Machine-learning estimates, not calculations

With ML-predicted r2SCAN+rVV10, we obtain for Fm-3m PtIn2(111) on I4/mmm In(101) a work per unit area to separate the interface into two free surfaces of 1.26 J m⁻².

Calculations on tetragonal PbTiO3(100) on top of TiO2(101) [I41/amd] with ML-predicted r2SCAN+rVV10 yield a work per unit area to separate the interface into two free surfaces of 0.99 J m⁻².